Approximate values from a learned model for materials that may not exist (not calculations):

Sr4GeAs4 (space group P-43n), V_Sr defect, at the defect's most favorable μ limit | ML-r²SCAN+rVV10 with HSE06 band edges (remark: further charges may be stable) | defect formation energy with EF halfway between the VBM and CBM: 1.87 eV
Mg2CaP2 (space group P-3m1), V_Mg defect, at the defect's most favorable μ limit | ML-r²SCAN with HSE06 band edges (remark: further charges may be stable) | defect formation energy with EF halfway between the VBM and CBM: 1.48 eV
Ba3Y2O6 (space group I4/mmm), Mg on Y's site, in the growth that favours it most | ML-r²SCAN with HSE06 band edges (remark: further charges may be stable) | defect formation energy with EF halfway between the VBM and CBM: -0.17 eV
OsTe₂ (osmium ditelluride) (space group Pnnm), gold-on-tellurium substitution, in the growth regime where the defect forms most readily | ML-r²SCAN with HSE06 band edges (remark: further charges may be stable) | defect formation energy with EF halfway between the VBM and CBM: 2.59 eV
monoclinic double perovskite NbInSr2O6, Li_Sr defect, at the defect's most favorable μ limit | ML-r²SCAN with HSE06 band edges (remark: further charges may be stable) | defect formation energy with EF halfway between the VBM and CBM: 0.68 eV
Al4CdSb4S (space group R3m), Li_Cd defect, at the defect's most favorable μ limit | ML-r²SCAN with HSE06 band edges (remark: further charges may be stable) | defect formation energy with EF halfway between the VBM and CBM: 0.30 eV
Ge3Si (space group P-4m2), Hf_Ge defect | an ML model of the study of a defect (r²SCAN, against HSE06's band edges) (remark: further charges may be stable) | defect formation energy at mid-gap under the most favorable growth conditions: 3.27 eV
RuNbAs (space group F-43m), P_As defect, at the defect's most favorable μ limit | ML-r²SCAN with HSE06 band edges (remark: further charges may be stable) | defect formation energy with EF halfway between the VBM and CBM: 0.57 eV